Estimates for ideal, clean interfaces

According to ML-r2SCAN+rVV10, Pm$\bar{3}$m BaSnO$_3$(110) covered by I4/mmm Bi$_2$O$_2$Se(103) has a work of separation of 1.04 J/m². According to ML-r2SCAN+rVV10, P$\bar{3}$m1 HfS$_2$(0001) covered by P6$_3$mc Ru$_7$B$_3$(11$\bar{2}$0) (remark: this method failed a lab check: work of separation) has a work of separation of 1.38 J/m². According to ML-r2SCAN+rVV10, Fm$\bar{3}$m PbS(111) covered by R$\bar{3}$ SbI$_3$(0001) has a work of separation of 0.25 J/m². According to ML-r2SCAN+rVV10, P$\bar{3}$m1 CaI$_2$(0001) covered by Pnma MgB$_4$(100) has a work of separation of 0.31 J/m².